Learned estimates of DFT results for real and hypothetical materials.

We ran ML-r2SCAN on As16GeSi7Zn8 [#3] and found that its mean κ_lat at room temperature with no phonon–isotope scattering (r2SCAN phonon BTE) is 18 W/mK.
When La2O6Sr3 [#167] is calculated with ML-r2SCAN, the mean κ_lat at room temperature with no phonon–isotope scattering (r2SCAN phonon BTE) is 2.1 W/mK.
We ran ML-r2SCAN on AcGeKSe3 [#166] (temperature: 300) and found that its mean κ_lat at room temperature with no phonon–isotope scattering (r2SCAN phonon BTE) is 0.9 W/mK.
When F18K4Ni2ORa4 [#137] (temperature: 300 K) is calculated with ML-r2SCAN, the κ_lat without phonon-isotope scattering is 0.8 W/mK.
We ran ML-r2SCAN on AlInO12Sc6 [#38] and found that its mean κ_lat at room temperature with no phonon–isotope scattering (r2SCAN phonon BTE) is 10 W/mK.
We ran ML-r2SCAN+rVV10 on AsBi3S6 [#36] (temperature: 300) and found that its mean κ_lat at room temperature with no phonon–isotope scattering (r2SCAN phonon BTE) is 0.6 W/mK.
We ran ML-r2SCAN+rVV10 on As2Ge2Sr [#105] (temperature: 300 K) and found that its κ_lat without phonon-isotope scattering is 1.3 W/mK.
We ran ML-r2SCAN+U on Be3V2O8 [R3] (at 300 K) and found that its κ_lat without phonon-isotope scattering is 13 W/mK.
We ran ML-r2SCAN+rVV10 on S10Sn5TeTl4 [#2] (temperature: 300) and found that its mean κ_lat at room temperature with no phonon–isotope scattering (r2SCAN phonon BTE) is 0.5 W/mK.
We ran ML-r2SCAN+rVV10 on Fe2SSe [#8] (temperature: 300 K) and found that its κ_lat without phonon-isotope scattering is 6 W/mK.
We ran ML-r2SCAN+U on Ga2FeBiO6 [C2] (at 300 K) and found that its κ_lat without phonon-isotope scattering is 3 W/mK.
We ran ML-r2SCAN on Ba3O4Pb [#8] (temperature: 300 K) and found that its κ_lat without phonon-isotope scattering is 1.6 W/mK.
When ZnZr4O9 [P-1] (at 300 K) is calculated with ML-r2SCAN, the κ_lat without phonon-isotope scattering is 4 W/mK.
When CLaNaS4 [#4] (temperature: 300 K) is calculated with ML-r2SCAN+rVV10, the κ_lat without phonon-isotope scattering is 0.6 W/mK.
We ran ML-r2SCAN+rVV10 on AsBr2P [#156] and found that its mean κ_lat at room temperature with no phonon–isotope scattering (r2SCAN phonon BTE) is 2.1 W/mK.
When K2YAcTe4 [P2/m] (at 300 K) is calculated with ML-r2SCAN+rVV10, the κ_lat without phonon-isotope scattering is 2.1 W/mK.